Estimates, from a fitted model

# ML-estimated high-frequency dielectric constant; ML-estimated thermal conductivity [W/(m K)]; ML-estimated melting point [K]; ML-estimated volume per atom [Å³]
Ir1 O1 S1 [#186] 11.3 16.9 1557 13.55
Cu0.8Hg0.2Cl [#216] 4.04 0.483 661 21.6
Cs2 F12 Mo1 Ni2 2.18 1.02 844 16.46
GdAlO4 3.76 4.87 1984 11.28
Cd1 Ge3 Se4 14.6 0.88 874 23.9
Ba1.2Pb1.8CdNb2O9 5.4 1.09 1528 14.43
TbAgSe2 7.5 0.89 1421 24.8
I1 N1 O1 4.39 2.20 321 24.7